According to ML-r2SCAN, Cu3GaSn [Pmmn] has a V/N of 15 Å3/atom. At the ML-r²SCAN + SOC level, Rb2KAs [P63/mmc] shows a conduction-band spin-splitting constant α of 0.000 eV Å. According to ML-r2SCAN, SrMg11Pt [C2/m] has a r.m.s. Fermi speed of 6.0 ×10⁵ m/s. At the ML-r2SCAN level, Ta3Nb24MoPd4 [P4mm] shows a ρλ along the most favorable axis of 10 ×10⁻¹⁶ Ω m². According to ML-r²SCAN+rVV10, Ba3Th3Au6Nb8 [R3] has a crystal density of 10 g/cm³. At the ML-r²SCAN+rVV10 level, PtMn2Se6 [C2/m] shows a ρλ along the most favorable axis of 101 ×10⁻¹⁶ Ω m². At the ML-r2SCAN level, amorphous Fe77B20Nb3 (remark: a learned potential made the glass) shows a ⟨CN⟩ of 12. At the ML-HSE06 level, SrCdBe2F8 [I-4m2] shows an estimated min. direct gap of 8.0 eV.